tetragonal MgCuSeF (P4/nmm, no. 129), point defect V_F, in the growth that favours it most by ML-r2SCAN with HSE06 band edges (remark: further charges may be stable) → defect formation energy E^f for a mid-gap Fermi level 1.99 eV
In₀.₁₂₅Al₀.₃₁₂₅Ga₀.₅₆₂₅As/AlP heterostructure on GaSb(001) by ML-HSE06 + spin-orbit coupling (remark: this method failed a lab check) → valence band discontinuity ΔEv (positive if higher in In₀.₁₂₅Al₀.₃₁₂₅Ga₀.₅₆₂₅As) 0.51 eV
BaCaAl4O8 (P-31m) by ML-r²SCAN → conduction-band effective mass 0.42 m_e
glassy Ge–As–Se (56 at.% Ge, 21 at.% As and 23 at.% Se) by ML-r2SCAN+rVV10 (remark: a learned potential made the glass) → elastic modulus (E) 48.1 GPa
LiGdRhSb (F-43m) by ML-HSE → predicted Eg 0.96 eV
orthorhombic Mg₈In₂Ga₃ (Cmmm, no. 65) by ML-r²SCAN → plasma energy 4.49 eV
glassy Si-Zr-Hf-Ba-O-N (cation ratio Si:Zr:Hf:Ba = 32:28:24:16, N/(N+O) = 0.29) by ML-r²SCAN (remark: a learned potential made the glass) → static relative permittivity 15.6
tetragonal Rh₂ZrSn (100) (I4/mmm, no. 139) by ML-r²SCAN → electron work function 4.00 eV